# Machine-learning estimates for real and hypothetical materials

ML-HSE06 hybrid DFT run on monoclinic Ba(NH3)(NaH4)2 (space group Cm), (010) surface plane, from the bulk band edges finished: ionization potential (IP) = 5.7 eV
ML-HSE06 hybrid DFT run on tetragonal FePdF4 (space group I4/mcm), (101) surface plane, from the bulk band edges finished: ionization potential (IP) = 7.1 eV
ML-r2SCAN meta-GGA run on rhombohedral KLuTe2 (space group R-3m), (10-14) surface plane, from the bulk band edges finished: ionization potential (IP) = 4.6 eV
ML-r2SCAN meta-GGA run on rhombohedral CaTeBr6 (space group R-3), (11-20) surface plane, from the bulk band edges finished: ionization potential (IP) = 6.9 eV
ML-HSE06 hybrid DFT run on tetragonal Cu2ZnHfTe4 (space group I-4), (211) surface plane, from the bulk band edges finished: ionization potential (IP) = 5.5 eV
ML-HSE06 hybrid DFT run on triclinic InGa7Si8O28 (space group P1), (111) surface plane, from the bulk band edges finished: ionization potential (IP) = 9.0 eV
ML-r²SCAN+U run on triclinic LiVO4·H2O (space group P-1), (1-10) surface plane, from the bulk band edges finished: ionization potential (IP) = 7.3 eV
ML-r²SCAN+U run on monoclinic SrZr2O5 (space group C2/m), (11-1) surface plane, from the bulk band edges finished: ionization potential (IP) = 5.8 eV
ML-HSE06 hybrid DFT run on orthorhombic C4H3N3O4Zn (space group Pca2_1), (130) surface plane, from the bulk band edges finished: ionization potential (IP) = 7.6 eV
ML-HSE06 hybrid DFT run on rhombohedral PdSnCl6 (space group R-3), (0001) surface plane, from the bulk band edges finished: ionization potential (IP) = 8.3 eV
ML-HSE06 hybrid DFT run on tetragonal Mg2MnO4 (space group I4_1/acd), (101) surface plane, from the bulk band edges finished: ionization potential (IP) = 6.6 eV
ML-r2SCAN meta-GGA run on monoclinic HgZn2Be2S5 (space group Pc), (011) surface plane, from the bulk band edges finished: ionization potential (IP) = 6.2 eV